| compound | symmetry | method | cohesive energy with spin-orbit coupling [eV/atom] |
|---|---|---|---|
| Sn40Ge10Pd2Pt3 | #12 | ML-r2SCAN | 3.3 |